Approximate values from a learned model for materials that may not exist.

Calculations on NiAl(110) on Si2N2O(110) (sinoite structure) with ML-r2SCAN+rVV10 (remark: this method failed a lab check) yield a W_sep of 1.73 J/m2.
Calculations on the LiLuOSe(101) surface [P4/nmm, No. 129] with ML-r²SCAN yield a specific surface energy of 0.74 J/m2.